Estimates for ideal, clean interfaces

NdScO3(101) (Pnma) with a CaS(100) (Fm-3m) overlayer by ML-predicted r2SCAN+rVV10 → work of separation 1.3 J m-2
P-3m1 Ge2Sb2Te5(0001) on I222 Ag2BaSnS4(100) by ML-predicted r2SCAN+rVV10 → work of separation 0.3 J m-2
CaS(100) (Fm-3m) with a VP(10-10) (P63/mmc) overlayer by ML-predicted r2SCAN+rVV10 (remark: this method failed a lab check: work of separation) → work of separation 0.4 J m-2
P-3m1 PtTe2(0001) on P-3m1 Ti2O(01-11) by ML-predicted r2SCAN+rVV10 → work of separation 1.6 J m-2
Mg2Sn(110) (Fm-3m) with a Si(110) (Fd-3m) overlayer by ML-predicted r2SCAN+rVV10 → work of separation 1.5 J m-2
Pmmn RuB2(100) on R-3m LaCuO2(01-12) by ML-predicted r2SCAN+rVV10 (remark: this method failed a lab check: work of separation) → work of separation 1.8 J m-2
Pd-terminated delafossite-type PdCoO2(0001)–Cr(110) interface by ML-predicted r2SCAN+rVV10 (remark: this method has passed no lab check, and failed one on pairs that react) → work of separation 5.6 J m-2
P-3m1 PdTe2(0001) on F-43m BeS(111)B by ML-predicted r2SCAN+rVV10 (remark: this method failed a lab check: work of separation) → work of separation 0.4 J m-2
TbMg(110) (Pm-3m) with a TaN(11-20) (P-62m) overlayer by ML-predicted r2SCAN+rVV10 → work of separation 3.1 J m-2
Gd2BiO2(001) (I4/mmm) with a Ti2InN(0001) (P63/mmc) overlayer by ML-predicted r2SCAN+rVV10 → work of separation 3.3 J m-2
Th3Sb4(110) (I-43d) with a CoPt(100) (P4/mmm) overlayer by ML-predicted r2SCAN+rVV10 (remark: this method failed a lab check: work of separation) → work of separation 3.2 J m-2
P63/mmc AuSn(10-10) on I41/amd YSi2(001) by ML-predicted r2SCAN+rVV10 → work of separation 1.3 J m-2
KNbO3(010) (Amm2) with a Zr5Al3C(10-10) (P63/mcm) overlayer by ML-predicted r2SCAN+rVV10 (remark: this method failed a lab check: work of separation) → work of separation 1.8 J m-2
Fm-3m PaAs(100) on I4/m Nb5Te4(100) by ML-predicted r2SCAN+rVV10 → work of separation 0.4 J m-2
SrMg2Sb2(0001) (P-3m1) with a Li2O(111) (Fm-3m) overlayer by ML-predicted r2SCAN+rVV10 → work of separation 0.7 J m-2
La(111) on B-ended W2B(001) (CuAl2 structure) by ML-predicted r2SCAN+rVV10 (remark: this method has passed no lab check, and failed one on pairs that react) → work of separation 3.1 J m-2